Estimates from a network trained on simulations for real and hypothetical materials.

With ML-DFT-HSE06, we obtain for the (311) surface plane of Nd4Cu2As2O13 (Cmce) (from the bulk band edges) (remark: 4f levels left out) an ionization energy of 7.15 eV.
Calculations on the (20-21) surface plane of Mg3WN4 (P-6m2) with ML-DFT-r2SCAN yield a surface energy of 1.56 J/m2.
Calculations on amorphous S57Ge19Se16Si8 with ML-r2SCAN with HSE06's shift (remark: a learned potential made the glass; this method failed a lab check) yield an estimated Tauc gap of 2.22 eV.
With ML-r2SCAN+rVV10, we obtain for cubic BAs (111)B/post-perovskite CaPtO3 (110) (remark: this method failed a lab check) a work of separation of 3.03 J/m².
Calculations on amorphous Y0.6Zr0.4O1.6 on monolayer MoS2 with ML-r2SCAN with hybrid band edges (remark: a learned potential made the glass; this method failed a lab check) yield an electron barrier of 3.15 eV.
Calculations on amorphous GeO0.86N0.76 with ML-r2SCAN+rVV10 (remark: a learned potential made the glass) yield a Young's modulus of 95 GPa.
Calculations on the (311) surface of ScCoRuIn (F-43m) with ML-DFT-r2SCAN yield a work function of 3.80 eV.
Calculations on anti-ThCr2Si2-type La2BiO2 (101)/rhombohedral RbLaO2 (0001) with ML-r2SCAN+rVV10 (remark: this method failed a lab check) yield a work of separation of 0.43 J/m².
Calculations on BaTa3Se6 (P6_3/mcm) with ML-r2SCAN+rVV10 yield a plasma frequency of 1.98 eV.
With an ML model of a dielectric-dependent hybrid + spin-orbit coupling, we obtain for BaTiO3/Y0.5Bi0.5Al0.25Sc0.75O3 on PbSnO3(001) (remark: this method failed a lab check) a hole barrier from the first layer into the second of -0.52 eV.
With ML-DFT-HSE06, we obtain for the (102) surface plane of AgAlSe2 (I-42d) (from the bulk band edges) an ionization energy of 6.43 eV.
Calculations on the (105) surface of Zr5O6Se4 (I4/mmm) with ML-DFT-r2SCAN yield a surface energy of 0.86 J/m2.
Calculations on amorphous Ti49La26Si25 oxide with ML-DFT-HSE06 (remark: a learned potential made the glass) yield an estimated gap with tail states of 4.50 eV.
Calculations on cubic BaSnO3 (110) with a cubic GaN (110) overlayer with ML-r2SCAN+rVV10 with HSE06 band edges yield a valence offset (film less substrate) of 1.66 eV.
With ML-DFT-r2SCAN, we obtain for amorphous Al2O3–MgO–Ta2O5 (32.6 mol% Al2O3, 45 mol% MgO, 22.5 mol% Ta2O5) (remark: a learned potential made the glass) a formation energy of -3.02 eV/atom.
Calculations on amorphous Ta2O5–B2O3–SiO2–HfO2 (42.1 mol% Ta2O5, 23.1 mol% B2O3, 29.8 mol% SiO2, 5 mol% HfO2) with ML-r2SCAN+rVV10 (remark: a learned potential made the glass) yield a Young's modulus of 71 GPa.